NpRbS$_3$ [No. 221]
functional: ML-hybrid DFT (HSE06)
estimated band gap: 0.31 eV

C$_{12}$H$_{12}$BN$_8$O$_4$PbTc [No. 2]
functional: ML-hybrid DFT (HSE06)
estimated band gap: 4.37 eV

MgBa$_3$Sb$_2$O$_9$ [No. 176]
functional: ML-DD-r2SCANH with spin-orbit coupling
estimated band gap: 6.25 eV

ordered Zr$_{0.5}$Ti$_{0.5}$S$_2$ [No. 10]
functional: ML-hybrid DFT (HSE06)
estimated band gap: 0.94 eV

LiGeSbSe$_3$ [No. 11]
functional: ML-hybrid DFT (HSE06)
estimated band gap: 1.05 eV

YGeBi$_3$SO$_7$ [No. 1]
functional: ML-hybrid DFT (HSE06)
estimated band gap: 2.45 eV

Lu$_8$Y$_7$GaO$_{32}$ [No. 8]
functional: ML-hybrid DFT (HSE06)
estimated band gap: 5.56 eV

ThTlLiSe$_3$ [No. 63]
functional: ML-G0W0 with spin-orbit coupling
estimated band gap: 2.99 eV